README: all listed values are machine-learned estimates of what the stated method would give and should not be cited as calculations or measurements. Some random noise has been added.

Question: For the Zr_i defect at the buried interface of La2Ni3 (relaxed from COD 1540869)-covered Si(110) (remark: an idealized interface), what is the dopant segregation energy (positive if the dopant prefers the semiconductor interior to every interface site) in ML-r2SCAN? Answer: -2.0 eV.
The ML-r2SCAN+rVV10 result for the separation energy per unit area (after relaxation, impurity kept on the side that minimizes the energy) of the Bi(0001)/MnP-type NiSi(111) interface after the addition of Cl at a coverage of 0.57 ML (remark: this method has passed no lab check, and failed one on pairs that react) is about 0.4 J/m².
Method: ML-HSE06; property: binding energy; structure: 3C-SiC with one Ag atom in an interstitial position sitting right next to an extra Na atom between lattice sites (remark: all defects neutral); value: 2.29 eV.
For a system consisting of the defect formed when a vacancy on the O sublattice captures the S interstitial in La2O3, the ML-HSE06 binding energy (separated minus paired, all defects neutral) is 7.2 eV.
What does ML-r2SCAN give for the relaxed adhesion energy (work per area to split the interface, minimized over which surface keeps the impurity) of the Ag(111)/Si-ended V3Si(111) (A15 structure) interface after the addition of S at 11.5 atoms per nm² (remark: not checked against measurements)? about 0.4 J/m².
The ML-r2SCAN data give the work of separation (relaxed separated slabs minus the joined interface, per unit area, with the impurity on its preferred side) for an interface holding 13.5 atoms/nm² of F between Ru(0001) and zircon-type YVO4(100) (remark: not checked against measurements) as 0.1 J/m².
The short answer is that the ML-r2SCAN+rVV10 relaxed separation energy per unit area for Cd(0001) in contact with tetragonal zirconia-type ZrO2(101) across an interface containing S at an areal density of 2.2 nm^-2 (remark: this method failed a lab check: a work of adhesion's change between two substrates) is about 0.6 J/m2.
The ML-r2SCAN+rVV10 data give the relaxed film-substrate work of separation for the Rh(111)/CoSi(001) (FeSi structure) boundary decorated with 1.4e15 atoms/cm² of N (remark: this method has passed no lab check, and failed one on pairs that react) as about 1.26 J/m².
Next is the interface between NiAl(110) and α-MoB-type WB(112) containing C impurities at 2.6e14 cm⁻² (remark: not checked against measurements), where ML-r2SCAN puts the work of separation after relaxation at 2.6 J/m².
The predicted interface segregation energy for the Cu interstitial at the Ge(001) face beneath a layer of Lu5Si3 (remark: an idealized interface), using ML-r2SCAN, is -1.8 eV.
Density functional theory with ML-HSE06 puts the pair binding energy for the first-neighbour pair formed by the Al-on-Ge substitution and Bi occupying one Si site in SiGe (remark: all defects neutral) at about 1.75 eV.
This section concerns an interface between amorphous Ca0.8Ge0.2O1.2 and SiGe(001) containing the W_i defect (remark: an idealized interface; a learned potential made the glass), whose best-site segregation energy (interface minus semiconductor interior) in ML-r2SCAN is about 0.12 eV.
Q: What is the ML-r2SCAN relaxed work of adhesion for scheelite-type BaWO4(001) covered first with 13.5 atoms of F per square nanometre and then with Cd(0001) (remark: not checked against measurements)? A: 0.6 J/m2.
